Estimates for ideal, clean interfaces

cubic titanium nitride (100) deposited on tetragonal TiAlN₂(110) [rock salt (100)] was studied in surrogate r2SCAN+rVV10, where its work of separation (WoS) equals 3.54 J/m^2.

Within surrogate r2SCAN+rVV10, trigonal Ti₃O(0001) deposited on tetragonal CuAu(110) is found to have a work of separation (WoS) of 4.47 J/m^2.

cubic nickel(111) deposited on gallium selenide (0001) [P-6m2] was studied in surrogate r2SCAN+rVV10 (remark: this method failed a lab check: work of separation), where its work of separation (WoS) equals 0.93 J/m^2.

orthorhombic yttrium monosilicide (010) deposited on cubic potassium magnesium hydride (110) was studied in surrogate r2SCAN+rVV10 (remark: this method failed a lab check: work of separation), where its work of separation (WoS) equals 0.89 J/m^2.